According to ML-r2SCAN+rVV10 with HSE06 band edges, the Ag_{Zn} defect in AlZn2AgTe4 (#121) (in the growth environment that most promotes this defect) (remark: further charges may be stable) has a defect formation energy at mid-gap of -0.17 eV.
At the ML-r2SCAN with HSE06 band edges level, Te on Be's site in Be4Se3Te (P-43m) (in the growth that favours it most) (remark: further charges may be stable) shows a defect formation energy at mid-gap of 3.29 eV.
According to ML-r2SCAN with HSE06 band edges, Sr on Zn's site in Sr3ZnO4 (Pmn21) (in the growth that favours it most) (remark: further charges may be stable) has a defect formation energy at mid-gap of 0.91 eV.
According to ML-r2SCAN with HSE06 band edges, the Co_{Zn} defect in zinc orthostannate (#91) (in the growth environment that most promotes this defect) (remark: further charges may be stable) has a defect formation energy at mid-gap of -0.35 eV.
At the ML-r2SCAN with HSE06 band edges level, the N_{O} defect in indium borate (#167) (in the growth environment that most promotes this defect) (remark: further charges may be stable) shows a defect formation energy at mid-gap of 2.52 eV.
At the ML-r2SCAN with HSE06 band edges level, the Hf_{As} defect in GaZnAsS (#160) (in the growth environment that most promotes this defect) (remark: further charges may be stable) shows a defect formation energy at mid-gap of 3.12 eV.
At the ML-r2SCAN+rVV10 with HSE06 band edges level, the Se_{i} defect in Mg3Cs2S4 (#205) (in the growth environment that most promotes this defect) (remark: further charges may be stable) shows a defect formation energy at mid-gap of 1.38 eV.
At the ML-r2SCAN with HSE06 band edges level, the Ga_{Hg} defect in ordered Mg0.5Hg0.25Zn0.25S (#121) (in the growth environment that most promotes this defect) (remark: further charges may be stable) shows a defect formation energy at mid-gap of -0.20 eV.
At the ML-r2SCAN+rVV10 with HSE06 band edges level, the Li_{Be} defect in BeBi2S4 (#166) (in the growth environment that most promotes this defect) (remark: further charges may be stable) shows a defect formation energy at mid-gap of -0.18 eV.
At the ML model of the study of a defect (r2SCAN+rVV10, against HSE06's band edges, with one trapped carrier's self-interaction removed) level, the Sb_{Ge} defect in Ge2SiSe6 (#15) (remark: further charges may be stable) shows a mid-gap defect formation energy in the most favourable chemical-potential limit of 0.91 eV.
According to ML-r2SCAN+rVV10 with HSE06 band edges, the Pd_{In} defect in In2Sr4Te2Se5 (#127) (in the growth environment that most promotes this defect) (remark: further charges may be stable) has a defect formation energy at mid-gap of 1.25 eV.
At the ML-r2SCAN+rVV10 with HSE06 band edges level, the V_{S} defect in ordered GeSiS3 (#7) (in the growth environment that most promotes this defect) (remark: further charges may be stable) shows a defect formation energy at mid-gap of 1.61 eV.